These notes report only estimates from a machine-learned model of what the named methods would give, not calculations or measurements. Some random noise has been added.

The ML-estimated r²SCAN data give the interfacial segregation energy for an extra Zn atom between lattice sites at the interface of Ge(001) with an overlayer of V5Si3 (remark: an idealized interface) as -2.1 eV.
With ML-estimated r²SCAN, the dopant segregation energy (best interface site relative to the semiconductor interior, negative if the interface is preferred) for ScIr on Si(110) with In on a host lattice site at the interface (remark: an idealized interface) is -0.72 eV.
Question: For the RuAl(110)/Y-terminated aluminium diboride-structured YB2(11-21) interface after the addition of Cl at an areal density of 8.4 nm^-2 (remark: not checked against measurements), what is the separation energy per unit area (after relaxation, impurity kept on the side that minimizes the energy) in ML-estimated r²SCAN? Answer: about 0.5 J m⁻².
The ML-estimated HSE prediction for the binding energy Eb (neutral pair from neutral constituents, energy cost of separating the pair) of Co on In's site next to H on O's site in bixbyite In2O3 (Ia-3) is -0.1 eV.
Estimated association energy for neutral defects (positive if bound) for an oxygen–lithium defect pair (O_i–Li_i) in zinc-blende SiGe (F-43m, alloy in an ordered configuration) (ML-estimated HSE): about 1.0 eV.
Note on Au at an interstitial site paired with Zn-site Y (Au<sub>i</sub>–Y<sub>Zn</sub>) in zinc-blende ZnS (F-43m): pair binding energy for neutral pair from neutral constituents (positive = bound) with ML-estimated HSE is about 1.6 eV.
ML-estimated HSE puts the binding energy (positive if they attract) (between neutral defects) for N on Te's site next to interstitial Cl in ZnTe (F-43m) at 0.7 eV.
This section concerns scheelite-structured HfGeO4(001) covered first with B impurities at 5.7e14 cm⁻² and then with Cu(111) (remark: not checked against measurements), whose work of separation (relaxed separated slabs minus the joined interface, per unit area, with the impurity on its preferred side) in ML-estimated r²SCAN is 0.9 J m⁻².
At the ML-estimated r²SCAN level, the interfacial work of separation (both surfaces relaxed, impurity retained by the one that binds it more strongly) for the Au(001)/tugarinovite-structured MoO2(010) interface with 1.9e14 atoms/cm² of Cl (remark: not checked against measurements) is 0.07 J m⁻².
ML-estimated HSE puts the E_bind (positive if bound) for neutral defects for the hydrogen interstitial next to the chromium interstitial in α-quartz GeO2 (#152) at 0.9 eV.
For Rh2Ge on SiGe(001) with a substitutional Te atom at the interface (remark: an idealized interface), we find the ML-estimated r²SCAN segregation energy per atom (most stable interface position minus a position inside the semiconductor) to be -2.4 eV.
With the ML-estimated r²SCAN functional, the energy of segregation (dopant at the optimal interface site minus dopant in the semiconductor) for one Ge atom in place of a host Si atom at the boundary between Si(001) and a film of ZrVSi (remark: an idealized interface) works out to -0.04 eV.
The ML-estimated r²SCAN result for the interfacial dopant segregation energy of a substitutional Al atom at the interface of Si(110) with an overlayer of NbH2 (relaxed from COD 9009022) (remark: an idealized interface) is -0.9 eV.
For the complex formed by S incorporated on the O sublattice and Sb incorporated on the O sublattice (S_O–Sb_O) in tetragonal SnO, we find the ML-estimated HSE binding energy (positive if they attract) (between neutral defects) to be -0.2 eV.
For an interface between amorphous La2O3 and Si(001) containing an extra Fe atom between lattice sites (remark: an idealized interface; a learned potential made the glass), the ML-estimated r²SCAN segregation energy per atom (most stable interface position minus a position inside the semiconductor) is about 0.0 eV.
For the best-site segregation energy (interface minus semiconductor interior) of Fe at an interstitial site located at the Si(111)/YGe boundary (remark: an idealized interface), ML-estimated r²SCAN yields about -1.4 eV.
The ML-estimated r²SCAN number for the interface segregation energy (referenced to the dopant inside the semiconductor, negative if the best interface site attracts it) of Cr at an interstitial site where Mo (bcc) meets SiGe(110) (remark: an idealized interface) is -2.41 eV.
